{"compound": "Ca-terminated CaZrO3(010)–Pd(111) interface", "method": "ML-r2SCAN+rVV10 with HSE06 band edges", "electron barrier [eV]": 2.7}
{"compound": "La6O30W7", "space_group": "R-3, no. 148", "method": "ML-r2SCAN+U", "hole mass [m_e]": 8}